Rough figures, taken from calculations and perturbed at random

{"formula": "4H-SiC", "sg": "P63mc", "case": "N on C's site next to interstitial N", "xc": "approximate HSE06", "remark": "N_i can rearrange into a lower defect", "charge-neutral pair binding energy [eV]": 3.12}
{"formula": "monoclinic HfO2", "case": "C on O's site next to Sn on Hf's site", "xc": "approximate HSE06", "remark": "some electrons of C_O–Sn_Hf(-4) may be the host's own", "transition level above valence band (-2/-4) [eV]": 5.76}
{"formula": "quartz (SiO2)", "sg": "P3221", "case": "substitutional Ge on the Si sublattice next to interstitial Li", "xc": "approximate HSE06", "position of the +1/-1 level above the VBM [eV]": 5.19}
{"formula": "α-Al2O3", "sg": "R-3c", "case": "vacancy on the O sublattice directly beside a single Ge atom replacing Al", "xc": "approximate HSE06", "remark": "Ge_Al–v_O can rearrange into a lower defect", "neutral-state association energy [eV]": 2.23}
{"formula": "HfZrO4", "sg": "Pc", "case": "complex of one Y atom in place of a host Zr atom and Ta occupying one Hf site at nearest-neighbour separation, an ordered alloy", "xc": "approximate HSE06", "remark": "some electrons of Ta_Hf–Y_Zr(-4) may be the host's own; some electrons of Ta_Hf(-3) may be the host's own", "energy lowering upon pairing, Ta_Hf(-3) + Y_Zr(-1) → Ta_Hf–Y_Zr(-4) [eV]": -0.32}
{"formula": "β-Si3N4", "sg": "P63/m", "case": "Al on Si's site next to O on N's site", "xc": "approximate HSE06", "remark": "the host may rearrange around Al_Si–O_N(-2)", "E(0/-2) − E_VBM [eV]": 4.43}
{"formula": "wurtzite AlN", "case": "Zn-on-Al substitution paired with Be on the Al sublattice at nearest-neighbour distance", "xc": "approximate HSE06", "transition level for 0/-1 relative to the VBM [eV]": 0.78}